Surrogate-model predictions

A complex of chromium at an interstitial site and nitrogen at an interstitial site in m-HfO2 was studied in ML-HSE06 hybrid DFT (remark: shallow levels aren't counted), where its (4+/3+) defect level above the top of the valence band equals 1.4 eV.